# Properties predicted by machine learning for known or invented materials (not calculations)

| crystal | space group | case | method | remark | result |
|---|---|---|---|---|---|
| monoclinic C3H4RbN3O4 | #12 | - | ML-HSE06 | - | predicted band gap Eg 6.15 eV |
| Cs6Ca2GeTe13Pb7 | P-3 | - | ML-r²SCAN+rVV10 | - | ΔEf -0.93 eV/atom |
| a-Si0.4Te0.36Se0.24 | - | - | ML-r²SCAN+rVV10 | a learned potential made the glass | density 3.83 g/cc |
| tetragonal Co8Sn3Ge9Se12 | #127 | - | ML-r2SCAN | - | ΔEf -0.24 eV/atom |
| tetragonal NaLiCuAsS4 | #82 | - | ML-r²SCAN+rVV10 | - | predicted band gap Eg 1.43 eV |
| Ta17CrFe2Mo2 | C2/m | (110) surface | ML-RPBE | - | N adsorption energy (RPBE) -2.29 eV |
| orthorhombic Sr2Hf2Ge3O12 | #19 | temperature: 300 | ML-r2SCAN | - | directionally averaged lattice thermal conductivity κl at 300 K for a monoisotopic composition (Peierls–Boltzmann equation, r2SCAN) 1.21 W/mK |
| K4Ba3Na2Ge3I12Cl6 | C2/c | - | ML-r²SCAN+rVV10 | - | shear modulus 8.3 GPa |
| PtRu | P4/mmm | (112) surface | ML-r2SCAN | - | γ_surf 2.32 J/m^2 |
| Na2Mg2Si4O11 | P-1 | - | ML-r2SCAN | without LO-TO splitting | top zone-centre optical mode 1133 cm⁻¹ |
| monoclinic Ca7Ti7Al14PtO44 | #15 | V_Al center | ML-r²SCAN with HSE06 band edges | further charges may be stable | trap level Et − Ev (0/+1) 0.86 eV |
| monolayer PbI2 on Pb(110) | - | - | ML-r²SCAN+rVV10 | - | unrelaxed W_sep 0.24 J/m^2 |
| hexagonal ordered Ga0.25Al0.75N | #186 | temperature: 300 | ML-r2SCAN | - | directionally averaged lattice thermal conductivity κl at 300 K for a monoisotopic composition (Peierls–Boltzmann equation, r2SCAN) 151 W/mK |
| In0.3125Al0.5Ga0.1875N/In0.375Ga0.625N on Al0.625Ga0.375N(10−10) | - | - | ML-HSE06 + spin-orbit coupling | this method failed a lab check | ΔEc (In0.375Ga0.625N relative to In0.3125Al0.5Ga0.1875N) -0.53 eV |
| TlW/amorphous SiO2 | - | - | ML-r2SCAN | a learned potential made the glass; this method failed a lab check | effective gate work function φm,eff 3.84 eV |
| amorphous Cu48Si15Nb37 | - | - | ML-r2SCAN | a learned potential made the glass; the modulus is about 15% above a fully relaxed glass's | Young's modulus 134 GPa |
| orthorhombic MoReOsB6(140) surface | #40 | - | ML-r2SCAN | - | sulfur adsorption energy calculated with the r²SCAN functional -2.23 eV |
| cubic Cu3IrPd4Cd4In4 | #215 | - | ML-HSE06 | - | predicted band gap Eg 0.00 eV |
| orthorhombic CsGdBeTe3 | #63 | paired Cs-on-Be and Be-on-Cs antisites, charge: 0 | ML-r²SCAN+rVV10 | - | ΔE for site exchange of a nearby atom pair 3.38 eV |
| SrCo2O4 | Pmmn | - | ML-HSE06 | - | predicted band gap Eg 3.88 eV |
| triclinic La13In2Sn2Sb3As | #1 | - | ML-r2SCAN | - | ħω_p 1.27 eV |
| orthorhombic YPt2(121) surface | #74 | - | ML-r2SCAN | - | vacuum work function 3.95 eV |
| amorphous silicon aluminum boron oxynitride (Al/(Si+Al+B) = 0.17, B/(Si+Al+B) = 0.11, N/(N+O) = 0.33) | - | - | ML-r2SCAN | a learned potential made the glass | static dielectric constant 5.70 |
| Ni on an AlGaSb2(110) substrate | - | - | ML-r2SCAN | - | interfacial energy per unit area (γ_int) 0.46 J/m^2 |